Approximate values from a learned model for real and hypothetical materials (not first-principles results)

ML-r2SCAN gives cubic ZnY7 (space group Fm-3m, cubic) an interband part of Im ε(ω) at a photon energy of 0.75 eV of 55.

ML-r2SCAN+rVV10 shifted to the HSE06 gap gives orthorhombic OsOFCl (space group Imm2, orthorhombic) a refractive-index anisotropy at 589 nm of 2.35.

ML-r2SCAN+U gives orthorhombic MnCa4GeO8 (space group Cmmm, orthorhombic) a universal anisotropy factor AU of 0.153.

ML-r2SCAN predicts that rhombohedral Ga8ZnFe6 (space group R-3, rhombohedral) has an ωp,max of 3.22 eV.

ML-r2SCAN predicts that rhombohedral Al10Ba7 (space group R-3m, rhombohedral) has an interband part of Im ε(ω) at a photon energy of 2 eV of 20.9.

ML-r2SCAN+rVV10 shifted to the HSE06 gap predicts that triclinic P11H16BrClNOPo (space group P-1, triclinic) has a long-wavelength refractive-index anisotropy of 0.170.

ML-r2SCAN+rVV10 gives Er(0001) (P63/mmc) on Er(10-11) (P63/mmc) a work function of the film minus that of the substrate of 0.07 eV.

ML-HSE06 gives triclinic Fe3CoCs3O8 (space group P1, triclinic) a below-gap reflectance of 0.107.